Na6As2PN3O6 (P-1, no. 2) | ML-r2SCAN | real part of the refractive index 1.67
Rb3MgAgF8 (P21/c, no. 14) | ML-HSE06 | real part of the refractive index 1.529
Tl3NbS4 (I-43m, no. 217) | ML-r2SCAN | real part of the refractive index 2.58
Ta2Mo2S11 (P-1, no. 2) | ML-HSEsol, of the electrons alone, at long wavelengths | real part of the refractive index 2.85
CrFeO3(OH) (Pmc21) | ML-HSE06, on the structure from r²SCAN+U, of the electrons alone, at long wavelengths | real part of the refractive index 2.21
RbAuF4 (Immm, no. 71) | ML-r2SCAN | real part of the refractive index 1.545
La4Ta3VO16 (P2/c) | ML-HSE06 | real part of the refractive index 2.05
AgMg2AlS4 (I-42m, no. 121) | ML-r²SCAN and r²SCAN+rVV10 | real part of the refractive index 2.12